ML-r2SCAN predicts that a (100) slab of orthorhombic BaPb2Hf2S7 in Cmc21, no. 36 has an ionization potential (IP) of 5.33 eV.
ML-r²SCAN+rVV10 predicts that HfZrP8S24 in P2 has an effective mass of a hole (m*h) of 3.5 m_e.